Machine-learning estimates, not calculations

formula & space group & system & theory & remark & result \\
\hline
zinc-blende SiGe & F-43m & Al on Ge's site next to interstitial Cr, an ordered alloy & ML-predicted HSE & - & binding energy (positive if they attract) (Fermi level at the conduction band's bottom) 0.35 eV \\
zinc-blende CSi & - & Cl(C)-O(C) associate & ML-predicted HSE & shallow levels aren't counted & transition level above valence band (+3/+2) 1.4 eV \\
OZn & - & vacancy-assisted diffusion of substitutional Br on O sites, q=+3 & ML-HSE & - & migration barrier 1.65 eV \\
HfO₄Zr & Pc & Ag(Zr)-Sc(Zr) associate, atomically ordered alloy & surrogate HSE & shallow levels aren't counted & transition level above valence band (+1/0) 0.55 eV \\
GaN & - & Cd(Ga)-La(Ga) associate & ML-HSE & shallow levels aren't counted & transition level above valence band (+1/0) 0.1 eV \\
MgO & Fm-3m & B on Mg's site next to interstitial vanadium (V, which isn't a vacancy) & ML-estimated HSE & shallow levels aren't counted & transition level above valence band (+3/+2) 2.9 eV \\
monoclinic HfO₂ & P2₁/c & Nb(Hf)-W(Hf) associate & surrogate HSE & - & binding energy (positive if they attract) (between neutral defects) 0.05 eV \\
alpha-quartz SiO2 & P3221 & vacancy of Si next to interstitial Be & surrogate HSE & - & binding energy (positive if they attract) (v_Si(-2) + Be_i(+2) → v_Si–Be_i(0)) 5.81 eV \\
Si & - & vacancy-assisted diffusion of substitutional Ba on Si sites, q=+2 & ML-estimated r²SCAN & - & migration barrier 2.28 eV \\
zinc-blende InP & F-43m & As on In's site next to Mg on In's site & estimated HSE & - & binding energy (positive if they attract) (between neutral defects) 1.26 eV \\
AsGa & - & Hf(Ga)-Mg(Ga) associate & estimated HSE & - & binding energy (positive if they attract) (between neutral defects) 1.66 eV \\
monoclinic O₂Zr & - & diffusion of interstitial Mo, q=+6 & ML-predicted r²SCAN & - & migration barrier 2.21 eV \\
θ-Al₂O₃ & - & Coᵢ-Niᵢ associate & surrogate HSE & - & binding energy (positive if they attract) (Co_i(+2) + Ni_i(+2) → Co_i–Ni_i(+4)) -1.69 eV \\
hexagonal BN & - & Fᵢ-Niᵢ associate & ML-HSE & - & binding energy (positive if they attract) (F_i(-1) + Ni_i(+1) → F_i–Ni_i(0)) 1.85 eV \\
β-Ga₂O₃ & - & Ti(Ga)-Hᵢ associate & estimated HSE & - & binding energy (positive if they attract) (Ti_Ga(0) + H_i(+1) → Ti_Ga–H_i(+1)) 0.02 eV \\
zinc-blende AlAs & F-43m & Ga on Al's site next to interstitial Cu & ML-HSE & - & binding energy (positive if they attract) (Ga_Al(0) + Cu_i(+1) → Ga_Al–Cu_i(+1)) 0.1 eV \\
TeZn & - & diffusion of interstitial Mn, q=+3 & estimated r²SCAN & - & migration barrier 0.85 eV \\
A-type La₂O₃ & - & C(La)-Mg(La) associate & ML-HSE & - & binding energy (positive if they attract) (C_La(+2) + Mg_La(+1) → C_La–Mg_La(+3)) 0.8 eV \\
bixbyite In2O3 & Ia-3 & Be on In's site next to Zr on In's site & surrogate HSE & - & binding energy (positive if they attract) (Fermi level at mid-gap) 0.52 eV \\
wurtzite AlN & P63mc & Ti on Al's site next to interstitial K & ML-HSE & - & binding energy (positive if they attract) (between neutral defects) 1.81 eV \\
zircon-type O₄SiZr & - & diffusion of interstitial Pt, q=0 & estimated r²SCAN & - & migration barrier 0.63 eV \\
GaSb & - & C(Ga)-Mo(Ga) associate & ML-predicted HSE & shallow levels aren't counted & transition level above valence band (+1/0) 0.41 eV \\
rhombohedral FOY & - & diffusion of interstitial vanadium, q=+1 & surrogate r²SCAN & - & migration barrier 1.99 eV \\
anatase O₂Ti & I4₁/amd & Sb(Ti)-Cᵢ associate & estimated HSE & shallow levels aren't counted & transition level above valence band (+1/0) 3.45 eV \\